Surrogate-model predictions

monoclinic hafnium(IV) oxide in P21/c, N_i-Ba_Hf complex by ML-HSE -> binding energy of the complex (Ba_Hf^- + N_i^2+ -> (Ba_Hf–N_i)^+, isolated defects minus complex) 1.99 eV